At the ML-r²SCAN shifted to the HSE06 gap level, ScTaTiO6 (P-31c) shows an ordinary-ray index of refraction at a wavelength of 589 nm of 2.3.
According to ML-r²SCAN+U and HSE06, Ba2InRuO6 (R3) has a band strength A of the most intense IR absorption of 3479 km/mol.
According to ML-HSE06 with spin–orbit coupling, a Ga0.8125In0.1875Sb/In0.375Al0.625As0.75P0.25 heterostructure on GaSb(001) has a predicted band gap E_g of the second layer of 1.1 eV.
According to ML-r²SCAN+rVV10, CsNaSr2Ru6As6 (P4mm) has a density ρ of 6.7 g/cc.